Rough figures, taken from calculations and perturbed at random.

In the approximate r2SCAN meta-GGA description of N substituting for As at the In0.25Ga0.75As/GaAs(001) heterointerface (areal density 0.78 × 10¹⁴ cm⁻²), the shift of the band offsets (In0.25Ga0.75As less GaAs) is 0.02 eV.
In approximate r2SCAN meta-GGA, the shift of the band offsets (Si0.75Ge0.25 less Si) associated with C in place of Ge or Si at the interface of Si0.75Ge0.25 on Si(001) (1.69×10¹⁴ per cm²) (remark: the alloy is an ordered stand-in) is -0.01 eV.
Based on approximate r2SCAN meta-GGA, the shift of the band offsets (Ge less Si) for O in an interfacial interstitial site of the Ge-on-Si(110) heterostructure (areal density 0.8 × 10¹⁴ cm⁻²) is estimated at about 0.0 eV.
Modelling As substituting for P at the In0.5Al0.5P/In0.5Ga0.5P(001) heterointerface (areal density 0.78 × 10¹⁴ cm⁻²) with approximate r2SCAN meta-GGA, one finds that the shift of the band offsets (In0.5Al0.5P less In0.5Ga0.5P) is 0.0 eV.
Estimated shift of the band offsets (Ge less Si0.25Ge0.75) for substitutional Pb on Ge or Si sites at the Ge/Si0.25Ge0.75(001) interface (areal density 1.59 × 10¹⁴ cm⁻²) (remark: the alloy is an ordered stand-in) (approximate r2SCAN meta-GGA): about -0.03 eV.
Checked the approximate r2SCAN meta-GGA shift of the band offsets (Si less Si0.75Ge0.25) for the Si/Si0.75Ge0.25(001) heterostructure with C replacing an interfacial Ge or Si atom (areal density 0.41 × 10¹⁴ cm⁻²) (remark: the alloy is an ordered stand-in) and got 0.00 eV.
We report the approximate r2SCAN meta-GGA shift of the band offsets (AlAs less GaAs) for Sb substituting for As at the AlAs/GaAs(001) heterointerface (areal density 0.78 × 10¹⁴ cm⁻²) as about 0.00 eV.
Here the shift of the band offsets (GaAs less Ge) for interstitial oxygen at the interface of GaAs grown on (001)-oriented germanium (areal density 0.78 × 10¹⁴ cm⁻²) (remark: a nearly equal site gives another shift) is given by approximate r2SCAN meta-GGA as 0.03 eV.
For the Ge/Si(001) heterojunction with C on an interfacial Ge or Si site (areal density 1.69 × 10¹⁴ cm⁻²), the approximate r2SCAN meta-GGA shift of the band offsets (Ge less Si) is about 0.0 eV.
According to approximate r2SCAN meta-GGA, the shift of the band offsets (GaAs less Ge) for Sn in place of Ge at the interface of GaAs on Ge(001) (0.78×10¹⁴ per cm²) equals 0.0 eV.
The approximate r2SCAN meta-GGA data give the shift of the band offsets (InAs less GaSb) for N substituting for Sb at the InAs/GaSb(001) heterointerface (areal density 0.66 × 10¹⁴ cm⁻²) as about 0.05 eV.
As for P in place of As at the interface of AlAs on GaAs(001) (0.78×10¹⁴ per cm²), the shift of the band offsets (AlAs less GaAs) with approximate r2SCAN meta-GGA comes out at -0.02 eV.
Going by approximate r2SCAN meta-GGA, the shift of the band offsets (In0.5Al0.5P less In0.5Ga0.5P) for Sc in place of Al, Ga or In at the interface of In0.5Al0.5P on In0.5Ga0.5P(001) (1.55×10¹⁴ per cm²) should be about 0.01 eV.
